ML estimates for materials that may not exist (not first-principles results):

According to an ML model of a dielectric-dependent hybrid + spin-orbit coupling, the interface of potassium niobate with Sr0.5Pb0.5Hf0.5Ti0.5O3, coherently strained to (001)-oriented LSAT (remark: this method failed a lab check) has a ΔEv (KNbO3 relative to Sr0.5Pb0.5Hf0.5Ti0.5O3) of -1.21 eV. At the ML model of a dielectric-dependent hybrid + spin-orbit coupling level, the interface of CaSnxTi1−xO3 (x = 0.5) with LaAlxSc1−xO3 (x = 0.25), coherently strained to (001)-oriented La0.5Y0.5Al0.25Sc0.75O3 (remark: this method failed a lab check) shows a ΔEv (CaSn0.5Ti0.5O3 relative to LaAl0.25Sc0.75O3) of -0.44 eV. At the ML model of a dielectric-dependent hybrid + spin-orbit coupling level, the interface of LaxY1−xAlO3 (x = 0.5) with sodium antimonate, coherently strained to (001)-oriented PbGeO3 (remark: this method failed a lab check) shows a ΔEv (La0.5Y0.5AlO3 relative to NaSbO3) of 0.66 eV. According to an ML model of a dielectric-dependent hybrid + spin-orbit coupling, the interface of CaxPb1−xSnO3 (x = 0.5) with lead titanate, coherently strained to (001)-oriented SrTiO3 (remark: this method failed a lab check) has a ΔEv (Ca0.5Pb0.5SnO3 relative to PbTiO3) of -0.30 eV.